Task: estimate the ML-r2SCAN+rVV10 shifted to the HSE06 gap result for monoclinic C₁₆H₁₇NO₄SZn (No. 4).
Answer: absorption coefficient at 589 nm from direct transitions 0.0 per μm

Task: estimate the ML-r2SCAN+U shifted to the HSE06 gap result for triclinic BaMoF₆ (No. 2).
Answer: absorption coefficient at 589 nm from direct transitions 0.0 per μm

Task: estimate the ML-r2SCAN shifted to the HSE06 gap result for trigonal Mg₂Cu₃AgSe₄ (No. 164).
Answer: absorption coefficient at 589 nm from direct transitions 6.1 per μm

Q: What does ML-r2SCAN shifted to the HSE06 gap give for BaHg3Hf4O12 (P4/mmm)?
A: The absorption coefficient at 589 nm from direct transitions is 0.0 per μm.

Q: What does ML-r2SCAN+rVV10 shifted to the HSE06 gap give for monoclinic CaY₂Se₂S₂ (No. 10)?
A: The absorption coefficient at 589 nm from direct transitions is 0.0 per μm.

Q: What does ML-r2SCAN+rVV10 shifted to the HSE06 gap give for triclinic C₄H₆O₁₄Ni (No. 2)?
A: The absorption coefficient at 589 nm from direct transitions is 0.0 per μm.

Task: estimate the ML-r2SCAN shifted to the HSE06 gap+SOC result for orthorhombic ordered Rb₀.₅Li₀.₅FrPb₂ (No. 63).
Answer: absorption coefficient at 589 nm from direct transitions 46.5 per μm

Q: What does ML-r2SCAN+rVV10 shifted to the HSE06 gap give for rhombohedral Mn₂H₂Ir₂BrCl (No. 160)?
A: The absorption coefficient at 589 nm from direct transitions is 1.1 per μm.

Q: What does ML-r2SCAN+rVV10 shifted to the HSE06 gap give for monoclinic Cs₄H₂BrCl (No. 10)?
A: The absorption coefficient at 589 nm from direct transitions is 0.0 per μm.

Task: estimate the ML-r2SCAN shifted to the HSE06 gap result for tetragonal SrB₂Te₄ (No. 87).
Answer: absorption coefficient at 589 nm from direct transitions 0.1 per μm

Task: estimate the ML-r2SCAN+U+rVV10 shifted to the HSE06 gap result for triclinic ordered IrBr₀.₇₅Cl₂.₂₅ (No. 2).
Answer: absorption coefficient at 589 nm from direct transitions 0.0 per μm

Q: What does ML-r2SCAN shifted to the HSE06 gap give for tetragonal Bi₄TeO₅ (No. 79)?
A: The absorption coefficient at 589 nm from direct transitions is 4.4 per μm.

Q: What does ML-r2SCAN+rVV10 shifted to the HSE06 gap give for Bi2CuScSe5 (Cmc21)?
A: The absorption coefficient at 589 nm from direct transitions is 9.5 per μm.

Q: What does ML-r2SCAN+rVV10 shifted to the HSE06 gap give for trigonal FrCaIrF₆ (No. 149)?
A: The absorption coefficient at 589 nm from direct transitions is 0.0 per μm.

Q: What does ML-r2SCAN+rVV10 shifted to the HSE06 gap give for orthorhombic SrLaAgTe₂Se (No. 63)?
A: The absorption coefficient at 589 nm from direct transitions is 0.6 per μm.

Task: estimate the ML-r2SCAN+rVV10 shifted to the HSE06 gap result for monoclinic CsAl₃S₅ (No. 14).
Answer: absorption coefficient at 589 nm from direct transitions 0.0 per μm

Q: What does ML-r2SCAN shifted to the HSE06 gap give for cubic Ca₂ZrGeO₆ (No. 225)?
A: The absorption coefficient at 589 nm from direct transitions is 0.0 per μm.

Task: estimate the ML-r2SCAN+rVV10 shifted to the HSE06 gap result for hexagonal Mg₁₂Sc₂Se₉S₆ (No. 187).
Answer: absorption coefficient at 589 nm from direct transitions 0.0 per μm

Task: estimate the ML-r2SCAN shifted to the HSE06 gap result for cubic ThRhSn (No. 216).
Answer: absorption coefficient at 589 nm from direct transitions 56.0 per μm

Task: estimate the ML-r2SCAN+rVV10 shifted to the HSE06 gap result for Na2PbCdCl6 (Fm-3m).
Answer: absorption coefficient at 589 nm from direct transitions 0.0 per μm

Q: What does ML-r2SCAN+rVV10 shifted to the HSE06 gap give for monoclinic Tl₈O₃Cl₂ (No. 12)?
A: The absorption coefficient at 589 nm from direct transitions is 6.3 per μm.

Task: estimate the ML-r2SCAN+U+rVV10 shifted to the HSE06 gap result for TlMgVCl6 (Cc).
Answer: absorption coefficient at 589 nm from direct transitions 0.0 per μm

Q: What does ML-r2SCAN shifted to the HSE06 gap give for beta-CaP₂O₆?
A: The absorption coefficient at 589 nm from direct transitions is 0.0 per μm.

Q: What does ML-r2SCAN+rVV10 shifted to the HSE06 gap give for orthorhombic ZrSnTe₃ (No. 62)?
A: The absorption coefficient at 589 nm from direct transitions is 32.3 per μm.